crystal  symmetry  method  remark  result
C<sub>10</sub>H<sub>10</sub>Mg<sub>2</sub>P<sub>4</sub>O<sub>10</sub>  P2<sub>1</sub>/c  ML-HSE06  -  predicted bandgap energy 5.03 eV
amorphous Mg<sub>17</sub>Ge<sub>30</sub>Se<sub>53</sub> (at.%)  -  ML-r²SCAN  a learned potential made the glass  static relative permittivity 14.7